Read every value below as a machine-learned estimate of what the stated method would give, not as a calculation or measurement. Some random noise has been added.

In the ML-predicted HSE06 description of a single Pt atom replacing Ge and the Ge vacancy side by side in SiGe, ordered as zinc blende (the real alloy is random), the neutral-pair binding energy is 1.6 eV.
In the ML-predicted HSE06 description of an interstitial Li atom added to the Zn2V complex in Si, the neutral-interstitial binding energy is 1.6 eV.
For the complex formed when an extra Co atom between lattice sites joins a vacancy decorated with one Sn on adjacent substitutional sites in germanium (remark: all defects neutral), the interstitial-to-cluster binding energy at the ML-predicted HSE06 level of theory is 2.8 eV.
Modelling the Cu_i defect next to Se substituting for Ge in Ge (Fd-3m) with ML-predicted HSE06, one finds that the defect binding energy (pair and separate parts all uncharged, positive means bound) is 0.4 eV.
The predicted binding energy (energy released when two neutral defects form a neutral pair) for the 1NN complex of Bi substituting for Ge with Ru at a site normally held by Ge in SiGe (F-43m), using ML-predicted HSE06, is 1.4 eV.
For reference, the ML-predicted HSE06 defect-pair binding energy for N at a site normally held by Ge with one Mg atom in place of a host Si atom as its nearest neighbour in SiGe (F-43m) (remark: all defects neutral) is 2.8 eV.
The short answer is that the ML-predicted HSE06 defect-pair binding energy for substitutional Pd immediately neighbouring a vacant lattice site in Ge (remark: all defects neutral) is 1.9 eV.
Property: neutral-pair binding energy (positive when the pair is more stable than its separate neutral parts); system: a defect pair in SiGe (F-43m) with the Nb_i defect next to B substituting for Ge; ML-predicted HSE06 value: 1.43 eV.
Property: association energy (energy released on pairing, with all species neutral); system: Si at a site normally held by Ge immediately neighbouring a single S atom replacing Ge in Ge (Fd-3m); ML-predicted HSE06 value: 0.2 eV.
For a system consisting of interstitial Au immediately neighbouring the Ag_i defect in germanium (remark: all defects neutral), the ML-predicted HSE06 binding energy is 1.2 eV.
For a monovacancy with four Mg substituted in its first shell in Si (Fd-3m) after capturing the Ti_i defect, the ML-predicted HSE06 neutral-interstitial binding energy is about 2.2 eV.
For reference, the ML-predicted HSE06 neutral-pair binding energy (positive when the pair is more stable than its separate neutral parts) for the nearest-neighbour pair of a single Li atom replacing Si and a single vanadium atom replacing Si in SiGe (F-43m) is 1.1 eV.
Checked the ML-predicted HSE06 defect-pair binding energy (all species neutral, positive for attraction) for the Ba-on-Ge substitution as a nearest neighbour of one P atom in place of a host Ge atom in germanium and got about 2.29 eV.
For one Au atom in place of a host Ge atom as a nearest neighbour of a single B interstitial in Ge (Fd-3m), we find the ML-predicted HSE06 defect binding energy (pair and separate parts all uncharged, positive means bound) to be about 1.8 eV.
Density functional theory with ML-predicted HSE06 puts the pair stabilization energy (energy saved by combining two neutral defects into a neutral complex) for the nearest-neighbour pair of S at an interstitial site and substitutional In on the Si site in Si (Fd-3m) at 0.2 eV.
The ML-predicted HSE06 value of the interstitial detachment energy (cost of moving the added interstitial far from the cluster, all species neutral) for the defect in silicon made by adding interstitial Zr to a vacancy with four Sn on neighbouring lattice sites is 1.03 eV.
Density functional theory with ML-predicted HSE06 puts the neutral-pair binding energy (positive when the pair is more stable than its separate neutral parts) for one Zn atom in an interstitial position immediately neighbouring substitutional Sr on the Si site in SiGe (F-43m) at 2.8 eV.
